A fitted model's guesses for real and hypothetical materials.

Within ML-r²SCAN, the (11-1) surface of AgRb2LuTe3 (C2/m) is found to have a valence band maximum below the vacuum level of 4.03 eV.
Within ML-r²SCAN, the (001) surface of KHgAlWO6 (P4/nmm) is found to have a valence band maximum below the vacuum level of 4.75 eV.
Within ML-r²SCAN, the (010) facet of Rb6As2TeSe3O4 (P-1, No. 2) is found to have a valence band maximum below the vacuum level of 3.91 eV.
The (100) facet of Ga4Cu2S7 (C2, No. 5) was studied in ML-r²SCAN+rVV10, where its valence band maximum below the vacuum level equals 5.65 eV.